Surrogate-model predictions

Calculations on the 1NN complex of substitutional Y on the Ga site with an extra Fe atom between lattice sites in wurtzite GaN [P63mc] with ML-predicted HSE06 (remark: shallow levels aren't counted) yield a +3/+2 level relative to the VBM of 0.16 eV.
With estimated HSE06, we obtain for a complex of the Li interstitial and the C_O substitutional defect at nearest-neighbour separation in α-quartz SiO2 (remark: shallow levels aren't counted) a position of the +3/+2 level above the VBM of 1.06 eV.
With ML-HSE06, we obtain for substitutional Be on the Ge site with a single Si atom replacing Ge as its nearest neighbour in rutile GeO2 (remark: shallow levels aren't counted) a -1/-2 ionization level above the VBM of 1.43 eV.
With estimated HSE06, we obtain for Al in place of one Mg atom paired with La at a Mg site in rock-salt MgO (remark: shallow levels aren't counted) a transition level above valence band (+1/0) of 6.3 eV.